These notes report only estimates from a machine-learned model of what the named methods would give, not calculations or measurements. Some random noise has been added.

ML-estimated r2SCAN+rVV10 predicts the relaxed work of adhesion for the interface between Pd(001) and corundum-type Al2O3(11-20) containing 9.8e14 F atoms per square centimetre (remark: this method failed a lab check: a work of adhesion's change between two substrates) to be 2.8 J/m2.
Entry for In2O3(110) (bixbyite structure) covered first with N at 0.33 monolayer coverage and then with Ta(110) (remark: not checked against measurements): ML-estimated r2SCAN relaxed interfacial work of separation = 2.14 J/m².
For a layer of Pt(111) on a substrate of B-ended rhenium diboride-type ReB2(0001) with 5.9 O atoms per square nanometre sandwiched between them (remark: not checked against measurements), ML-estimated r2SCAN gives the work of separation (relaxed separated slabs minus the joined interface, per unit area, with the impurity on its preferred side) as about 1.3 J/m².
For the interfacial work of separation for the Cd(0001)/zinc blende-type SiC(110) stack with an amount of S equivalent to 0.25 ML between the layers (remark: not checked against measurements), the ML-estimated r2SCAN value is 0.83 J/m2.
For the interface between Pd(001) and HfO2(111) (baddeleyite structure) containing 0.42 ML of Si (remark: this method failed a lab check: a work of adhesion's change between two substrates), the work of separation (relaxed, with the impurity staying on whichever surface gives the lower energy) expected from ML-estimated r2SCAN+rVV10 is about 1.0 J/m2.
Within ML-estimated r2SCAN+rVV10, the work of separation (relaxed, with the impurity staying on whichever surface gives the lower energy) for the CuAu(101)/C49-type TiSi2(010) junction incorporating H at 0.55 monolayer coverage (remark: this method has passed no lab check, and failed one on pairs that react) comes to about 1.7 J/m².
If ML-estimated r2SCAN+rVV10 is used for the Cr(110)/fluorite-type CaF2(111) interface with a sheet density of 3.9e14 P atoms per cm² (remark: this method failed a lab check: a work of adhesion's change between two substrates), the resulting work of separation (relaxed separated slabs minus the joined interface, per unit area, with the impurity on its preferred side) is 0.3 J/m².
ML-estimated r2SCAN predicts the relaxed separation energy per unit area for the Cr(110)-on-rock salt-type TaN(001) interface carrying a sheet density of 8.7e14 N atoms per cm² (remark: not checked against measurements) to be 3.45 J/m².
If ML-estimated r2SCAN+rVV10 is used for an overlayer of Ag(111) on rock salt-type ZrN(001) with 5.7 N atoms per square nanometre at the buried interface (remark: this method has passed no lab check, and failed one on pairs that react), the resulting relaxed work of adhesion is 1.3 J/m².
